Output of a DFT surrogate for possibly hypothetical materials.

## CdAlON in Pmc21, neutral O vacancy, O-rich
ML-DFT-r2SCAN results
formation energy E_f: 4.72 eV

## rhombohedral Ac2Hf5P3 in R-3m, rhombohedral, neutral missing P atom, P-rich chemical potentials
ML-DFT-r2SCAN results
formation energy E_f: 4.45 eV

## Ba5SrMg6 in Pmmm, neutral Ba vacancy, Ba-rich
ML-DFT-r2SCAN results
formation energy E_f: 1.29 eV

## ZnTh2Pd in Cmcm, neutral Th vacancy, Th-rich
ML-DFT-r2SCAN results
formation energy E_f: 2.31 eV

## rhombohedral Sc8Ge3PS4 in R-3m, rhombohedral, neutral missing Sc atom, Sc-rich chemical potentials
ML-DFT-r2SCAN results
formation energy E_f: 3.73 eV

## Ba3Zr2O6(OH)2·2H2O in Cc, neutral O vacancy, O-rich
ML-DFT-r2SCAN results
formation energy E_f: 3.66 eV

## trigonal Pd2CaAl3 in P-3m1, trigonal, neutral missing Ca atom, Ca-rich chemical potentials
ML-DFT-r2SCAN results
formation energy E_f: 2.44 eV

## tetragonal Ba2ZnReO6 in I4/m, tetragonal, neutral missing O atom, O-rich chemical potentials
ML-DFT-r2SCAN results
formation energy E_f: 4.41 eV

## tetragonal Mg5SeTe4 in I-4m2, tetragonal, neutral missing Se atom, Se-rich chemical potentials
ML-DFT-HSE06 results
formation energy E_f: 4.38 eV

## monoclinic Sr2Ge2S5 in P2_1/c, monoclinic, neutral missing S atom, S-rich chemical potentials
ML-DFT-r2SCAN results
formation energy E_f: 1.62 eV

## monoclinic Ba2Cd2Sb3 in C2/m, monoclinic, neutral missing Cd atom, Cd-rich chemical potentials
ML-r²SCAN+rVV10 results
formation energy E_f: 1.08 eV

## cubic LuGa3 in Pm-3m, cubic, neutral missing Ga atom, Ga-rich chemical potentials
ML-DFT-r2SCAN results
formation energy E_f: 0.63 eV

## trigonal Ba2PtIn6 in P-3m1, trigonal, neutral missing In atom, In-rich chemical potentials
ML-DFT-r2SCAN results
formation energy E_f: 0.67 eV

## monoclinic C8H14O4 in P2_1/c, monoclinic, neutral missing C atom, C-rich chemical potentials
ML-DFT-r2SCAN results
formation energy E_f: 0.70 eV

## orthorhombic MnSnSe3 in Pnma, orthorhombic, neutral missing Mn atom, Mn-rich chemical potentials
ML-r²SCAN+rVV10 results
formation energy E_f: 2.87 eV

## orthorhombic CuAlSe in Pbcn, orthorhombic, neutral missing Se atom, Se-rich chemical potentials
ML-DFT-r2SCAN results
formation energy E_f: 2.92 eV